Estimated by a model fitted to DFT

Compound; Symmetry; Case; Method; Remark; Thermodynamic charge transition level (+1/0) from the valence band [eV]
monoclinic HfO2; P21/c; complex of a Cd atom occupying a Hf site and Lu substituting for Hf; ML-predicted HSE06; shallow levels aren't counted; 0.3